Estimates for ideal, clean interfaces

compound & theory & remark & work of separation [J/m^2] \\
\hline
Hf3Si2(110) (P4/mbm) with a WC(10-11) (P-6m2) overlayer & ML-predicted r2SCAN+rVV10 & - & 4.44 \\
RuAl(100) (Pm-3m) with a Ni2B(110) (I4/mcm) overlayer & ML-predicted r2SCAN+rVV10 & - & 5.06 \\
interface between Os(0001) and graphite-type C(0001) & ML-predicted r2SCAN+rVV10 & this method failed its lab check & 0.59 \\
Fm-3m Cs2PtCl6(100) on C2/c BiVO4(010) & ML-predicted r2SCAN+rVV10 & - & 0.22 \\
Ag(111) on Li2O(111) (antifluorite structure) & ML-predicted r2SCAN+rVV10 & this method failed a lab check: a work of adhesion's change between two substrates & 0.59 \\
Pa-3 PdAs2(110) on Cmcm YGe(010) & ML-predicted r2SCAN+rVV10 & - & 2.17 \\
Im-3m Nb(110) on Pnma Ni2Si(100) & ML-predicted r2SCAN+rVV10 & - & 4.27 \\
interface between Al(001) and CoSi(110) & ML-predicted r2SCAN+rVV10 & this method has passed no lab check, and failed one on pairs that react & 2.43 \\
TaB2(10-11) (P6/mmm) with a NbN(100) (Fm-3m) overlayer & ML-predicted r2SCAN+rVV10 & - & 2.25 \\
Pm-3n Nb3Au(110) on Fm-3m Mg2Si(110) & ML-predicted r2SCAN+rVV10 & this method failed a lab check: work of separation & 3.02 \\
ZrSi2(010) (Cmcm) with a SrMg(100) (Pm-3m) overlayer & ML-predicted r2SCAN+rVV10 & - & 2.28 \\
Y2SiO5(20-1) (C2/c) with a NbAs2(10-1) (C2/m) overlayer & ML-predicted r2SCAN+rVV10 & this method failed a lab check: work of separation & 0.88 \\
CaAgAs(10-10) (P-62m) with an AgYTe2(001) (P-421m) overlayer & ML-predicted r2SCAN+rVV10 & - & 1.07 \\
GaAs(110) (F-43m) with a HfIr3(100) (Pm-3m) overlayer & ML-predicted r2SCAN+rVV10 & this method failed a lab check: work of separation & 3.38 \\
Pm-3m NdHg(110) on P-3m1 CaCd2P2(0001) & ML-predicted r2SCAN+rVV10 & this method failed a lab check: work of separation & 1.34 \\
R-3m SrZrN2(10-14) on Fm-3m SrF2(110) & ML-predicted r2SCAN+rVV10 & - & 0.55 \\
La2Pd2O5(110) (P42/m) with a SnO2(101) (P42/mnm) overlayer & ML-predicted r2SCAN+rVV10 & - & 1.91 \\
Ir4Si5(10-1) (P21/m) with a FeAl6(001) (Cmcm) overlayer & ML-predicted r2SCAN+rVV10 & - & 2.86 \\
P63/mmc WSe2(0001) on Fm-3m PbF2(111) & ML-predicted r2SCAN+rVV10 & - & 0.29 \\
HfO2(110) (Fm-3m) with a Ga2O3(01-12) (R-3c) overlayer & ML-predicted r2SCAN+rVV10 & - & 2.1 \\
ZrO2(001) (P42/nmc) with a HfO2(100) (P42/nmc) overlayer & ML-predicted r2SCAN+rVV10 & - & 2.3 \\
P-43m Cu3TaSe4(100) on Fd-3m ZnGa2O4(100) & ML-predicted r2SCAN+rVV10 & - & 1.21 \\
BaSnO3(100) (Pm-3m) with a TaP(001) (I41md) overlayer & ML-predicted r2SCAN+rVV10 & this method failed a lab check: work of separation & 3.62 \\
P63/mmc Sm(0001) on P6/mmm ThNi2(0001) & ML-predicted r2SCAN+rVV10 & - & 3.28 \\